Machine-learning estimates for possibly hypothetical materials.

* Br3F2Rb2Sb (#2): ML-r²SCAN + spin-orbit coupling E_g (r2SCAN+SOC) 3.3 eV
* Hf2TiB2 (Immm): ML-r²SCAN Debye temperature from the first moment of the phonon density of states 602 K
* BaCa3S6Sr2 (#10): ML-r²SCAN + spin-orbit coupling k-linear conduction-band spin-splitting coefficient 0.000 eV Å
* Ba3Mn (P4/mmm): ML-r²SCAN max. atomic-sphere spin moment m_s 3.9 Bohr magnetons
* InMg2OSr (#160): ML-r²SCAN+rVV10 (remark: probably metallic, and in good metals electrons carry most of the heat) minimum lattice contribution to the thermal conductivity 0.74 W/(m K)
* B7Ti3W (#63): ML-r²SCAN average speed of sound 6.5 km/s
* Co8Ge12Si5Tb9 (#47): ML-r²SCAN formation enthalpy with spin-orbit coupling -0.7 eV/atom
* VN(110) covered by Ag(001): ML-r²SCAN+rVV10 interfacial distance 2.2 Å
* Hf3Li2N4 (#36): ML-r²SCAN cohesive energy of the solid 6.2 eV/atom
* C14H12AgN4O4 (#14): ML-r²SCAN+rVV10 shifted to the HSE06 gap predicted absorption onset energy minus bandgap 0.08 eV
* Ba2SnP6O13 (P63cm): ML-r²SCAN highest zone-center longitudinal optical phonon frequency 1169 cm^-1
* P-3m1 CaCd2P2(0001) with a Pm-3m YZn(100) overlayer: ML-r²SCAN+rVV10 with HSE06 band edges (remark: this method failed a lab check) hole barrier height 0.9 eV